compound & symmetry & system & theory & remark & result \\
\hline
BaTiO$_3$ & No. 140 & Bi substituting for Ti & ML-DD-RSH-CAM & further charges may be stable & (+/0) charge transition level above the VBM 2.8 eV \\
MgSc$_2$Al$_6$Ag$_3$Rh$_3$ & No. 194 & - & ML-r2SCAN & - & estimated band gap E$_g$ 0.0 eV \\
C$_{20}$H$_{13}$Cl$_2$N$_3$ & No. 2 & - & ML-r2SCAN+rVV10 & - & m$_e$* 7 m_0 \\
Zn7Cr2Bi18S21 & C2/m & - & ML-r2SCAN & - & ħω_p 1.3 eV \\
NaSbO$_3$–LaScO$_3$ heterointerface on a (001) SrTiO$_3$ substrate & - & - & an ML model of a dielectric-dependent hybrid + SOC & this method failed a lab check & ΔE$_c$ (LaScO$_3$ relative to NaSbO$_3$) 3.7 eV \\
Cs3MnBr5 & I4/mcm & - & ML-r2SCAN+rVV10 & - & m$_e$* 8 m_0 \\
CuInS$_2$(110)/NiTe$_2$(0001) interface & - & - & ML-r2SCAN+rVV10 & this method failed a lab check & work of separation (WoS) 0.5 J m⁻² \\
NbRh5 & C2/m & - & ML-r2SCAN & - & formation enthalpy -0.3 eV atom⁻¹ \\
MoH$_{10}$Si$_4$OS$_2$Br$_3$ & No. 1 & - & ML-r2SCAN+rVV10 & - & hole effective mass m$_p$* 8 m_0 \\
Ca$_3$AlN$_3$ & No. 14 & missing Al atom & ML-r2SCAN with HSE06 band edges & further charges may be stable & (+/0) charge transition level above the VBM 1.2 eV \\
Al(100)/Ag$_3$Sn(100) interface & - & - & ML-r2SCAN+rVV10 & this method failed a lab check & work of separation (WoS) 1.7 J m⁻² \\
amorphous Cu60W34Ge6 oxide & - & - & ML-r2SCAN with HSE06's shift & a learned potential made the glass; this method failed a lab check & estimated Tauc optical gap 3.9 eV \\
Sr$_5$GeP$_2$ & No. 14 & - & ML-r2SCAN & - & formation enthalpy -1.0 eV atom⁻¹ \\
GaHf$_4$N$_6$ & No. 63 & (1 3 1) face & an ML model of the study of adsorption in HSE06 (starting from r2SCAN's structures) & - & E$_{ads}$ of CO (HSE06) -1.3 eV \\
YNi$_4$Ge$_2$ & No. 136 & (1 1 0) face & ML-BEEF-vdW, on RPBE's structures & - & BEEF-vdW hydrogen adsorption energy E$_{ads}$ -0.7 eV \\
La$_3$V$_2$Cu$_6$Ge$_{11}$ & No. 1 & - & ML-r2SCAN & - & resistivity ρ at 300 K 100 micro-ohm cm \\
BL Mn$_2$Ga$_2$S$_5$ & - & - & ML-r2SCAN+rVV10 & this method failed a lab check & reversible work of separation per unit interface area 0.27 J m⁻² \\
BN & No. 194 & O substituting for N, under the most favorable growth conditions for the defect & ML-r2SCAN+rVV10 with HSE06 band edges & further charges may be stable & energy of defect formation with the Fermi level at the gap centre 1.0 eV \\
a-Y$_{0.48}$Hf$_{0.3}$P$_{0.22}$O$_{1.87}$ & - & - & ML-r2SCAN+rVV10 & a learned potential made the glass & formation energy per atom -3.6 eV atom⁻¹ \\
Zn2VN3 & Cmc21 & interstitial H & ML-r2SCAN with HSE06 band edges & further charges may be stable & (+/0) charge transition level above the VBM 2.2 eV \\
a-Ga$_{16}$Ge$_{14}$Se$_{35}$Si$_{10}$Te$_{25}$ & - & - & an ML model of a learned potential & - & specific mass 4.5 g/cm^3 \\
Co3Y9Si4 & I4mm & (110) surface & ML-RPBE & - & RPBE ΔE$_{ads}$(*N) -2.0 eV \\
Mg2Pd9Ag & P4/mmm & - & ML-r2SCAN & - & ħω_p 5.1 eV \\
FeNi & No. 221 & - & ML-r2SCAN & without LO-TO splitting & ω$_{max}$(Γ) 249 cm⁻¹ \\
a-Y$_{0.55}$Si$_{0.28}$Ti$_{0.17}$O$_{1.725}$ & - & - & ML-r2SCAN with HSE06's shift & a learned potential made the glass; this method failed a lab check & estimated Tauc optical gap 4.6 eV \\
CsNi$_2$CoO$_6$ & No. 63 & - & ML-r2SCAN+U and HSE06 & - & optical permittivity ε$_{opt}$ 5.4 \\
Y$_2$HfN$_2$ & No. 71 & - & ML-r2SCAN & - & shear modulus G 89 GPa \\
Hf$_2$Si(101)/AgI(110) interface & - & - & ML-r2SCAN+rVV10 & this method failed a lab check & work of separation (WoS) 1.6 J m⁻² \\
a-Ta$_{0.96}$Sr$_{0.04}$O$_{2.44}$ & - & - & ML-r2SCAN & a learned potential made the glass & static dielectric constant ε$_0$ 19 \\
amorphous Hf52Zn48 oxide & - & - & ML-r2SCAN with HSE06's shift & a learned potential made the glass; this method failed a lab check & estimated Tauc optical gap 4.4 eV \\
Cr$_2$SiSe$_5$ & No. 2 & Se–Cr exchange defect, charge: 0 & ML-r2SCAN+rVV10 & - & swap energy ΔE$_{swap}$ for two nearby atoms 4.7 eV \\
LaGa$_2$ on AlN(10$\bar{1}$0) & - & - & ML-r2SCAN & - & interfacial energy 1.8 J m⁻² \\